## Ca2ZrNbN4 (P2/m)
ML-DFT-r2SCAN results
reflectance at 450 nm: 31.7 %

## Th2Rh4Pt2B (I4/mmm)
ML-DFT-r2SCAN results
reflectance at 450 nm: 49.6 %

## Mg10Zn3Sb3 (P-62m)
ML-DFT-r2SCAN results
reflectance at 450 nm: 63.5 %

## Ca2Zn5Hg (Cmcm)
ML-DFT-r2SCAN results
reflectance at 450 nm: 64.1 %

## Ca4CrTe5 (I4/mmm)
ML-r²SCAN+rVV10 results
reflectance at 450 nm: 25.0 %

## CaLaMg4In4Au4 (I4/mmm)
ML-DFT-r2SCAN results
reflectance at 450 nm: 62.9 %

## Cd3Ag3Sb2As (P-62m)
ML-DFT-r2SCAN results
reflectance at 450 nm: 54.6 %

## CdInGa (P6_3mc)
ML-DFT-r2SCAN results
reflectance at 450 nm: 84.9 %

## Zr5BiP2 (I4/mcm)
ML-DFT-r2SCAN results
reflectance at 450 nm: 42.7 %

## GaPd4Pt (P2/m)
ML-DFT-r2SCAN results
reflectance at 450 nm: 59.3 %

## TiCrRhPt (F-43m)
ML-DFT-r2SCAN results
reflectance at 450 nm: 52.6 %

## Ra4Rh3MnO12 (Im-3m)
ML-r²SCAN+U results
reflectance at 450 nm: 23.3 %

## Ca3Ni7Al2 (R-3m)
ML-DFT-r2SCAN results
reflectance at 450 nm: 48.7 %

## Sc2RuZn (P4/mmm)
ML-DFT-r2SCAN results
reflectance at 450 nm: 44.9 %

## BiGa2O5 (P4/nmm)
ML-r²SCAN+rVV10 results
reflectance at 450 nm: 12.0 %

## Sc16B4As3P (P4/mbm)
ML-DFT-r2SCAN results
reflectance at 450 nm: 40.1 %

## CaScIrIn3 (Pmma)
ML-DFT-r2SCAN results
reflectance at 450 nm: 52.3 %

## ZrRuIrGa (F-43m)
ML-DFT-r2SCAN results
reflectance at 450 nm: 46.3 %

## Rh4IrAl5 (P4/mmm)
ML-DFT-r2SCAN results
reflectance at 450 nm: 41.6 %

## PtInTe (Pca21)
ML-DFT-r2SCAN results
reflectance at 450 nm: 51.4 %

## La3AuAl3Ge2 (P-62m)
ML-DFT-r2SCAN results
reflectance at 450 nm: 56.0 %

## ScGd2Bi (Cmcm)
ML-DFT-r2SCAN results
reflectance at 450 nm: 40.5 %

## Hf4AgC2P (P-6m2)
ML-DFT-r2SCAN results
reflectance at 450 nm: 38.6 %

## LaI2Si2 (P4/nmm)
ML-DFT-r2SCAN results
reflectance at 450 nm: 33.8 %